Surrogate-model predictions

compound, theory, remark, interfacial work of separation [J m-2]
Pt(001) on KBr(001) (rock salt structure), surrogate r2SCAN+rVV10, this method failed a lab check: a work of adhesion's change between two substrates, 0.67
scandium monosulfide (100)/barium antimonate (10-12), surrogate r2SCAN+rVV10, this method failed a lab check: work of separation, 2.16
Pa-3 CuS2(100) on Fm-3m Co2MnGa(110), surrogate r2SCAN+rVV10, -, 2.35
tantalum nitride (11-20) [P-6m2]/V3Ge(111), surrogate r2SCAN+rVV10, -, 4.39
t-ZrO2(100)/zinc germanium nitride (010), surrogate r2SCAN+rVV10, -, 1.64
P4/mbm Ta3B2(100) on I4/m Zr5Te4(110), surrogate r2SCAN+rVV10, -, 2.05
P6/mmm NbAu2(10-11) on Fm-3m Cu(111), surrogate r2SCAN+rVV10, -, 3.16
Cmc21 Bi2GeO5(100) on I41/a SrWO4(001), surrogate r2SCAN+rVV10, -, 1.06
Sc3InN(100)/K2PtS2(001), surrogate r2SCAN+rVV10, this method failed a lab check: work of separation, 0.34
nickel antimonide (0001)/CuAl(001), surrogate r2SCAN+rVV10, -, 3.06
titanium disilicide (001) [Fddd]/magnesium antimonide (0001), surrogate r2SCAN+rVV10, this method failed a lab check: work of separation, 1.6
niobium digermanide (10-11)/tantalum disilicide (10-11), surrogate r2SCAN+rVV10, -, 3.72
platinum diphosphide (110)/AlInP2(100) [zincblende (110)], surrogate r2SCAN+rVV10, -, 2.06
copper zinc germanium sulfide (001)/titanium dioxide (112) [I41/amd], surrogate r2SCAN+rVV10, -, 0.49
Zr5Si3(0001)/dicesium trisulfide (110), surrogate r2SCAN+rVV10, this method failed a lab check: work of separation, 1.49
lanthanum antimonide (100)/barium selenide (100), surrogate r2SCAN+rVV10, this method failed a lab check: work of separation, 1
Be(0001) on SrO(110) (rock salt structure), surrogate r2SCAN+rVV10, this method failed a lab check: a work of adhesion's change between two substrates, 1.65
niobium diselenide (0001)/dicalcium silicide (001), surrogate r2SCAN+rVV10, this method failed a lab check: work of separation, 1.35
iron(110)/Cu3Al(001), surrogate r2SCAN+rVV10, -, 3.44
nickel monoaluminide (110)/TiGa3(101), surrogate r2SCAN+rVV10, -, 2.93
AlInAs2(001) [zincblende (100)]/copper scandium oxide (11-20), surrogate r2SCAN+rVV10, -, 1.06
gold(110)/calcium cyanamide (11-20), surrogate r2SCAN+rVV10, this method failed a lab check: work of separation, 0.84
cobalt aluminide (110)/thallium bismuth telluride (0001), surrogate r2SCAN+rVV10, this method failed a lab check: work of separation, 0.79
zirconium disilicide (001)/iron disulfide (100), surrogate r2SCAN+rVV10, this method failed a lab check: work of separation, 1.54